Machine-learning estimates, not calculations

## trigonal Ta₂C(0001) on a C54 RuAl₂(001) substrate
ML-r²SCAN+rVV10 results
remark: this method failed a lab check: work of separation
work of separation: 4.64 J/m²

## P63/mmc Er(0001) on I4/mcm Ba3SiO5(001)
ML-r²SCAN+rVV10 results
remark: this method failed a lab check: work of separation
work of separation: 1.27 J/m²

## hexagonal Ta₂GaC(0001) on a cubic HfW₂(100) substrate
ML-r²SCAN+rVV10 results
work of separation: 5.09 J/m²

## tetragonal CrO₂(100) on a tetragonal TaRu(101) substrate
ML-r²SCAN+rVV10 results
work of separation: 3.7 J/m²

## tetragonal Ni₂B(110) on a cubic BaSnO₃(110) substrate
ML-r²SCAN+rVV10 results
remark: this method failed a lab check: work of separation
work of separation: 2.31 J/m²

## cubic AlSb(100) on a matlockite-type BaHCl(101) substrate
ML-r²SCAN+rVV10 results
work of separation: 0.77 J/m²

## hexagonal Mg(0001) on a monoclinic YTaO₄(001) substrate
ML-r²SCAN+rVV10 results
remark: this method failed a lab check: work of separation
work of separation: 0.86 J/m²

## tetragonal Na₂HgO₂(001) on an orthorhombic KAs(001) substrate
ML-r²SCAN+rVV10 results
work of separation: 0.36 J/m²

## H-phase Ti₂AlN(0001) on a hexagonal TiB₂(0001) substrate
ML-r²SCAN+rVV10 results
work of separation: 8.42 J/m²

## cubic ZrMo₂(100) on a cubic LaNi₂(110) substrate
ML-r²SCAN+rVV10 results
work of separation: 3.49 J/m²

## trigonal Ni₂In₃(01-11) on a tetragonal Pt₂Si(101) substrate
ML-r²SCAN+rVV10 results
work of separation: 2.19 J/m²

## hexagonal Pt₂Si₃(0001) on a cubic RbBr(100) substrate
ML-r²SCAN+rVV10 results
remark: this method failed a lab check: work of separation
work of separation: 0.5 J/m²